Estimates for ideal, clean interfaces

Task: estimate the ML-estimated r2SCAN+rVV10 result for cubic Cs2ZrCl6(110) deposited on monoclinic HfS3(001).
Answer: work of separation 0.17 J/m²

Q: What does ML-estimated r2SCAN+rVV10 give for the Ca(001)/tungsten carbide-structured TaN(10−10) interface (remark: this method has passed no lab check, and failed one on pairs that react)?
A: The work of separation is 2.1 J/m².

Q: What does ML-estimated r2SCAN+rVV10 give for cubic BaO(100) deposited on trigonal La2O3(0001)?
A: The work of separation is 0.68 J/m².

Q: What does ML-estimated r2SCAN+rVV10 give for P-3m1 Co2AlSi2(01-11) on Fm-3m NaBr(100) (remark: this method failed a lab check: work of separation)?
A: The work of separation is 0.31 J/m².

Task: estimate the ML-estimated r2SCAN+rVV10 result for P4/mmm TaRu(101) on Fm-3m CsF(100) (remark: this method failed a lab check: work of separation).
Answer: work of separation 1.13 J/m²

Task: estimate the ML-estimated r2SCAN+rVV10 result for rhombohedral Y6WO12(01-12) deposited on cubic LuN(100).
Answer: work of separation 1.2 J/m²

Task: estimate the ML-estimated r2SCAN+rVV10 result for P63/mmc Cr2AlC(0001) on P6222 NbGe2(10-10).
Answer: work of separation 3.88 J/m²

Q: What does ML-estimated r2SCAN+rVV10 give for hexagonal NdGa2(0001) deposited on trigonal MgCl2(0001) (remark: this method failed a lab check: work of separation)?
A: The work of separation is 0.46 J/m².

Q: What does ML-estimated r2SCAN+rVV10 give for cubic SiGe(110) deposited on tetragonal ZnSiAs2(101)?
A: The work of separation is 1.53 J/m².

Q: What does ML-estimated r2SCAN+rVV10 give for cubic SiC2N4(100) deposited on cubic TbNiSb(110)?
A: The work of separation is 1.28 J/m².

Q: What does ML-estimated r2SCAN+rVV10 give for Fm-3m TaN(100) on Pnnm PtO2(100) (remark: this method failed a lab check: work of separation)?
A: The work of separation is 4.43 J/m².

Q: What does ML-estimated r2SCAN+rVV10 give for the Tl(0001)/LaInO3(010) interface (remark: this method failed a lab check: a work of adhesion's change between two substrates)?
A: The work of separation is 1.7 J/m².